Values estimated by a neural network for materials that may not exist

ML-r2SCAN predicts that the Ca_Si + Si_Ca antisite pair in monoclinic Ca5Si2N6 (space group C2/m, No. 12) (charge: 0) has an antisite pair formation energy (nearby sites) of 4.7 eV.

ML-r2SCAN predicts that rhombohedral GaSeO2 (space group R3m, No. 160) has an E_form of -1.2 eV per atom.

ML-r²SCAN+rVV10 gives bilayer In2AgTe4 (remark: this method failed a lab check) a W_sep of 0.33 J/m².

ML-r2SCAN gives triclinic Y23Ir20 (space group P-1, No. 2) a plasma frequency of 2.5 eV.

ML-HSE06+SOC predicts that the junction between In0.6875Al0.3125As0.8125P0.1875 and Zn0.125Cd0.5625Mg0.3125Se, pseudomorphic on CdTe(001) (remark: this method failed a lab check) has a ΔE_c (Zn0.125Cd0.5625Mg0.3125Se relative to In0.6875Al0.3125As0.8125P0.1875) of 0.3 eV.

ML-r2SCAN predicts that Mg6ScHf5N12 (space group F222) has an E_form of -1.6 eV per atom.

ML-DD-RSH-CAM gives the point defect S_Zn in tetragonal ordered Mg0.5Zn0.5S (space group P-4m2, No. 115) (remark: further charges may be stable) a (0/+1) charge transition level above the VBM of 1.3 eV.

ML-HSE06 gives the point defect Lu_Ba in monoclinic BaSi7N10 (space group Pc, No. 7) (remark: further charges may be stable) a (0/+1) charge transition level above the VBM of 3.9 eV.

an ML model of a dielectric-dependent hybrid+SOC predicts that the junction between CaSnO3 and Ca0.5Pb0.5Zr0.5Hf0.5O3, pseudomorphic on KSbO3(001) (remark: this method failed a lab check) has a ΔE_v (CaSnO3 relative to Ca0.5Pb0.5Zr0.5Hf0.5O3) of -1.8 eV.

ML-r²SCAN with HSE06's shift predicts that amorphous hafnium barium oxynitride (Hf0.61Ba0.39O0.788N0.548) (remark: a learned potential made the glass; this method failed a lab check) has a predicted Tauc bandgap E_g of 3.2 eV.

ML-r²SCAN+rVV10 predicts that amorphous Te0.58Se0.27S0.08Sb0.07 (remark: a learned potential made the glass) has a mass density of 5.3 g cm⁻³.

ML-HSE06 gives Sn on Bi's site in Sr6Bi2AsP (space group P21/c) (remark: further charges may be stable) a (0/+1) charge transition level above the VBM of 0.2 eV.

ML-r2SCAN gives a (112)-oriented surface of tetragonal Cr24AsP2 (space group P-4m2, No. 115) a specific surface energy of 2.2 J/m².

ML-r2SCAN gives the neutral point defect Va_Co in cubic V4Co2C (space group Fd-3m, No. 227) (cobalt-rich environment) a ΔE_f of 1.8 eV.

ML-r²SCAN+rVV10 predicts that a (010)-oriented surface of orthorhombic osmium tetrachloride (space group Pbca, No. 61) (from the bulk band edges) has an IP of 6.7 eV.

ML-r2SCAN predicts that the neutral point defect v_B in tetragonal Mg2CoIr5B2 (space group P4/mbm, No. 127) (boron-rich environment) has a ΔE_f of 1.9 eV.